Predictions of a model fitted to DFT for materials that may not exist

## Ca2LuRuO6 (Fm-3m, cubic)
ML-DFT-r2SCAN results
modulus of rigidity: 80 GPa